Estimates for ideal, clean interfaces

- hexagonal K3P(10-10) covered by rhombohedral La4Ti3O12(0001): estimated r2SCAN+rVV10 ideal work of separation 1.16 J/m²
- rhombohedral MgB9N(0001) covered by rhombohedral Zr3O(0001): estimated r2SCAN+rVV10 (remark: this method failed a lab check: work of separation) ideal work of separation 3.68 J/m²
- cubic HfN(100) covered by cubic ScSe(100): estimated r2SCAN+rVV10 ideal work of separation 0.89 J/m²
- cubic Bi2Ir2O7(111) covered by cubic VTc(111): estimated r2SCAN+rVV10 ideal work of separation 3.79 J/m²
- rhombohedral MoS2(0001) covered by cubic AlSb(111)B: estimated r2SCAN+rVV10 ideal work of separation 0.27 J/m²
- hexagonal V2GaC(0001) covered by cubic MgPd(111): estimated r2SCAN+rVV10 ideal work of separation 3.61 J/m²
- Fm-3m Al(111) on Pm-3m TmAu(111): estimated r2SCAN+rVV10 ideal work of separation 2.43 J/m²
- orthorhombic Y3TaO7(010) covered by cubic Ar(100): estimated r2SCAN+rVV10 ideal work of separation 0.17 J/m²
- cubic Ca(111) covered by hexagonal Pt2B(10-10): estimated r2SCAN+rVV10 ideal work of separation 3.22 J/m²
- cubic Pb(100) covered by cubic NbC(100): estimated r2SCAN+rVV10 ideal work of separation 0.94 J/m²
- cubic NiSi2(111) covered by hexagonal Sm(0001): estimated r2SCAN+rVV10 ideal work of separation 3.57 J/m²
- hexagonal Ru(0001) covered by tetragonal Ta5Si3(110): estimated r2SCAN+rVV10 ideal work of separation 4.98 J/m²
- P42/mnm RuO2(100) on Pm-3m NbRh3(110): estimated r2SCAN+rVV10 ideal work of separation 3.5 J/m²
- Ni(001) on BaO-ended BaTiO3(001) (cubic perovskite structure): estimated r2SCAN+rVV10 (remark: this method failed a lab check: a work of adhesion's change between two substrates) ideal work of separation 0.77 J/m²
- tetragonal FeNi(001) covered by tetragonal NbRu(101): estimated r2SCAN+rVV10 ideal work of separation 5 J/m²
- cubic RuTe2(100) covered by tetragonal Ta3B2(100): estimated r2SCAN+rVV10 (remark: this method failed a lab check: work of separation) ideal work of separation 2.53 J/m²
- cubic Tl2PtCl6(100) covered by rhombohedral BaSiF6(10-10): estimated r2SCAN+rVV10 ideal work of separation 0.41 J/m²
- orthorhombic Bi2SiO5(100) covered by cubic TlCl(100): estimated r2SCAN+rVV10 ideal work of separation 0.33 J/m²
- Im-3m Fe(110) on P212121 Ag2GeO3(001): estimated r2SCAN+rVV10 (remark: this method failed a lab check: work of separation) ideal work of separation 2.58 J/m²
- cubic Ge(100) covered by cubic TmAu(100): estimated r2SCAN+rVV10 (remark: this method failed a lab check: work of separation) ideal work of separation 2.63 J/m²
- rhombohedral BiI3(01-12) covered by tetragonal FeNi(001): estimated r2SCAN+rVV10 (remark: this method failed a lab check: work of separation) ideal work of separation 1.46 J/m²
- I4/mcm Fe2B(001) on R-3m RbNdSe2(0001): estimated r2SCAN+rVV10 (remark: this method failed a lab check: work of separation) ideal work of separation 0.4 J/m²
- orthorhombic Ag3Sn(100) covered by cubic LaZn(110): estimated r2SCAN+rVV10 ideal work of separation 1.87 J/m²
- P4/mmm NbIr(110) on Fm-3m NdTe(100): estimated r2SCAN+rVV10 ideal work of separation 2.39 J/m²
- hexagonal MgB2(10-11) covered by hexagonal TaB2(10-12): estimated r2SCAN+rVV10 ideal work of separation 3.34 J/m²
- cubic LaS(100) covered by hexagonal Ta2AlC(0001): estimated r2SCAN+rVV10 ideal work of separation 2.15 J/m²
- hexagonal SrCuAs(10-10) covered by hexagonal KSnAs(10-10): estimated r2SCAN+rVV10 ideal work of separation 0.84 J/m²
- Fm-3m TaC(100) on Pm-3m KZnF3(110): estimated r2SCAN+rVV10 (remark: this method failed a lab check: work of separation) ideal work of separation 0.82 J/m²
- cubic LaSn3(110) covered by cubic BaNbO3(110): estimated r2SCAN+rVV10 ideal work of separation 1.03 J/m²
- cubic ScF3(100) covered by cubic RuAl(100): estimated r2SCAN+rVV10 (remark: this method failed a lab check: work of separation) ideal work of separation 0.8 J/m²
- trigonal La2O2S(0001) covered by rhombohedral NdAlO3(0001): estimated r2SCAN+rVV10 ideal work of separation 1.1 J/m²
- cubic Pd(100) covered by tetragonal NbIr(101): estimated r2SCAN+rVV10 ideal work of separation 4.45 J/m²